Approximate values from a learned model for materials that may not exist:

Crystal; Functional; Remark; Density [g/cm³]
amorphous Mo48Cu28Mg24 oxynitride with 31% N; ML-r²SCAN+rVV10; a learned potential made the glass; 5.2
non-crystalline Sn₂₂.₂Si₈.₃Mg₄.₂O₆₅.₃; ML-r²SCAN+rVV10; a learned potential made the glass; 5.2
non-crystalline Ta₂₀.₇Hf₅Sr₃.₅Lu₂.₂O₆₈.₆; ML-r²SCAN+rVV10; a learned potential made the glass; 7.8
amorphous iron-lanthanum-boron (75 at.% Fe, 10 at.% La and 15 at.% B); ML-DFT-r2SCAN; a learned potential made the glass; 7.1
non-crystalline gallium-indium-tellurium-selenium (10 at.% Ga, 8 at.% In, 37 at.% Te and 45 at.% Se); ML-r²SCAN+rVV10; a learned potential made the glass; 5.2
non-crystalline Ti₁₇.₆Sr₉.₉Zr₅.₉Si₃.₃O₆₃.₄; ML-r²SCAN+rVV10; a learned potential made the glass; 4.2
amorphous manganese-niobium-gallium-germanium (46 at.% Mn, 26 at.% Nb, 11 at.% Ga and 17 at.% Ge); ML-DFT-r2SCAN; a learned potential made the glass; 7.3
amorphous Al79B21 oxide; ML-r²SCAN+rVV10; a learned potential made the glass; 3.0
amorphous Al66Y34 oxynitride with 30% N; ML-r²SCAN+rVV10; a learned potential made the glass; 3.9
amorphous Mo72P20C6Ta2; ML-DFT-r2SCAN; a learned potential made the glass; 9.0
non-crystalline silicon-antimony-selenium (12 at.% Si, 8 at.% Sb and 80 at.% Se); ML-r²SCAN+rVV10; a learned potential made the glass; 4.1
amorphous Ti40Ta26Bi18Zr16 oxide; ML-r²SCAN+rVV10; a learned potential made the glass; 6.4
non-crystalline germanium-arsenic-sulfur (28 at.% Ge, 10 at.% As and 62 at.% S); ML-r²SCAN+rVV10; a learned potential made the glass; 2.9
amorphous Si22Ge22P18Se38; ML-r²SCAN+rVV10; a learned potential made the glass; 3.7
amorphous Si45Al21Co18Sr16 oxide; ML-r²SCAN+rVV10; a learned potential made the glass; 3.2
non-crystalline Si₂₄.₆Al₁₄.₄O₄₁.₅N₁₉.₅; ML-r²SCAN+rVV10; a learned potential made the glass; 2.8